Surrogate-model predictions

Within estimated hybrid DFT (HSE06), the nitrogen-gallium pair (N(C)–Ga(C)) in 4H-SiC is found to have a binding energy (positive if they attract) (Ga_C(+1) + N_C(+1) → Ga_C–N_C(+2)) of 0 eV.
Be on Al's site next to Cl on O's site in α-Al2O3 (R-3c) was studied in surrogate hybrid DFT (HSE06), where its binding energy (positive if they attract) (Be_Al(-1) + Cl_O(+1) → Be_Al–Cl_O(0)) equals 1.54 eV.
Within surrogate hybrid DFT (HSE06), migration of the tungsten interstitial in Ga₂O₃ (C2/m) (β-phase, q = +3) is found to have a migration barrier of 1.57 eV.
Within ML-estimated DFT (r2SCAN), migration of the manganese interstitial in HfO₂ (P2₁/c) (monoclinic, q = 0) is found to have a migration barrier of 2.61 eV.